These calculated values have been blurred a little, so none is exact

Cu2O (cuprous oxide) (#224), Ru hopping between interstitial positions, cuprite, 1+ charge state, unpaired electrons: 3 | approximate r²SCAN (remark: The search reached its limit of time before it had tried every likely hop, so a lower path is likelier than usual; The lowest form's or the saddle's largest moves, in the smaller cell and then in HSE06, add up to over 0.8 Å, so HSE06's value is less sure) | Em (3D) 0.41 eV